Ca4As2S (Cmcm), (001) surface, from the bulk band edges / ML-r2SCAN meta-GGA / ionization potential: 2.98 eV
film of Ru3Tl on a-HfO2, with 2 O/nm² at the interface / ML-r2SCAN meta-GGA (remark: a learned potential made the glass; this method failed a lab check) / effective work function: 4.68 eV
Ir6Ga5 (I4/mmm) / ML-r2SCAN meta-GGA / bulk modulus: 250 GPa
amorphous Si71Zr29 oxynitride with 23% N / ML-r2SCAN with HSE06's shift (remark: a learned potential made the glass; this method failed a lab check) / estimated Tauc gap: 4.27 eV
calcium metagermanate (CaGeO3) (Pnma), substitutional P on the O site (P_O) / ML-r2SCAN with HSE06 band edges (remark: further charges may be stable) / transition level above valence band (0/-1): 3.07 eV
Li6HfMg3Ti2S12 (I-4m2) / ML-r2SCAN meta-GGA / static permittivity: 32.0
La2ScIn3 (P4/mmm) / ML-r2SCAN meta-GGA / energy of formation: -0.59 eV per atom
Al2BaTe4 (Cccm) / ML-r2SCAN meta-GGA / hole mass: 0.72 m_e
TlBi2Sb (P4/mmm), (112) surface plane / ML-r2SCAN+rVV10 / work function: 4.06 eV
CuAuSb (P4/nmm) / ML-r2SCAN meta-GGA / plasma frequency: 6.78 eV
cubic PrHg(100)/monoclinic PbTi3O7(100) interface / ML-r2SCAN+rVV10 with HSE06 band edges (remark: this method failed a lab check; 4f levels left out) / electron barrier: 0.32 eV
KScTeS (R3m) / ML-r2SCAN+rVV10 / energy of formation: -1.72 eV per atom
a-Ta2O5-La2O3-SiO2-ZrO2 (molar ratio 25.2:18.7:33.1:23) / ML-r2SCAN+rVV10 (remark: a learned potential made the glass) / Young's modulus: 86 GPa
LaMg11Ag (C2/m), (001) surface plane / ML-r2SCAN meta-GGA / surface energy: 0.88 J/m²
amorphous As26Ge17Si11Te46 / ML-r2SCAN+rVV10 (remark: a learned potential made the glass) / formation energy: 0.06 eV/atom
Zn4In2As3I5 (Pmm2) / ML-r2SCAN, without spin-orbit coupling / mean electron mass: 0.156 electron masses
hexagonal nickel antimonide (10-10)/cubic copper(I) chloride (100), coincidence cell 2 / ML-r2SCAN+rVV10 (remark: this method failed a lab check) / work of separation: 0.68 J/m²
tetragonal rubidium azide (100)/cubic lithium oxide (111) / ML-r2SCAN+rVV10 (remark: this method failed a lab check) / work of separation: 0.31 J/m²
Cr2FePd8 (C2/m), (110) surface plane / ML-r2SCAN meta-GGA / work function: 4.53 eV
Cs2Ni2Mo3O12 (P-1) / ML-r2SCAN+U / shear modulus: 18.9 GPa
SrAlCd2In2O9 (C2/c) / ML-G0W0 with spin-orbit coupling / estimated band gap: 2.12 eV
Sr2Au2Sn (P42/mnm) / ML-r2SCAN meta-GGA / resistivity at 300 K: 47 μΩ cm
Ni3PdAl5 (Pma2) / ML-r2SCAN meta-GGA / bulk modulus: 154 GPa
FePd12Bi3 (P4/mmm) / ML-r2SCAN meta-GGA / plasma frequency: 2.54 eV
In0.25Al0.625Ga0.125Sb/Cd0.125Mg0.875Te on CdTe(110) / ML-HSE06 with spin–orbit coupling (remark: this method failed a lab check) / hole barrier from the first layer into the second: 1.29 eV
PdIn6Ge2O9 (Fm-3m), Pd-on-Ge antisite (Pd_Ge) / ML-HSE06 hybrid DFT (remark: further charges may be stable) / transition level above valence band (0/-1): 0.91 eV
S9H11Cu2N15 (P-1) / ML-r2SCAN+rVV10 / shear modulus: 9.5 GPa
Au3Zn on a β-Ga2O3(010) substrate / ML-r2SCAN meta-GGA / interface energy: 1.28 J/m²
Tb2Co3Ge9 (Cmcm) / ML-r2SCAN meta-GGA (remark: 4f levels left out) / estimated band gap: 0.00 eV
Ag2ZnSiTeS3 (Cm) / ML-HSE06 hybrid DFT / estimated band gap: 1.63 eV
Ti3Mo4C5 (R-3m), (01-18) surface plane / ML-r2SCAN meta-GGA / work function: 4.02 eV
C12H7I3 (P-1) / ML-r2SCAN+rVV10 / mean electron mass: 2.9 electron masses